Formula	Space group	Method	Absorption cross section per unit volume of a small sphere in water from 400 to 700 nm [μm²/μm³]
hexagonal Al$_{5}$Sn$_{3}$As	P6$_{3}$/mcm	ML-r2SCAN	6.48
tetragonal Y$_{2}$Se$_{4}$GaGe$_{3}$	P$\bar{4}$m2	ML-r2SCAN	14.1
rhombohedral Y$_{8}$PtTe$_{4}$Se$_{3}$	R$\bar{3}$m	ML-r²SCAN+rVV10	18.6
LaYIrPd	F-43m	ML-r2SCAN	17.1
tetragonal Ba$_{2}$PdPt$_{3}$Cu$_{4}$	P$\bar{4}$m2	ML-r2SCAN	16.3
orthorhombic CrPt$_{5}$	Cmmm	ML-r2SCAN	11.7
monoclinic Mg$_{2}$GaP	P2$_{1}$/m	ML-r2SCAN	9.00
monoclinic Ca$_{3}$Ni$_{4}$In$_{2}$	C2/m	ML-r2SCAN	23.7
rhombohedral NiGa$_{2}$Zn	R$\bar{3}$	ML-r2SCAN	9.9
Y2Cu9SiSb3Pt4	R-3m	ML-r2SCAN	16.5
InZn4Ga	F-43m	ML-r2SCAN	3.03
orthorhombic Sr$_{2}$Pd$_{3}$RhSn$_{4}$	Pmm2	ML-r2SCAN	33.4